ML estimates for real and hypothetical materials

We ran ML-r2SCAN+rVV10 on Cu₂PF (space group P1̄) and found that its formation energy from the elements is -0.8 eV atom⁻¹.
We ran ML-r2SCAN+rVV10 on monolayer ZrS₂/Ir(100) and found that its energy per unit area to separate the interface into unrelaxed slabs is 2.3 J/m².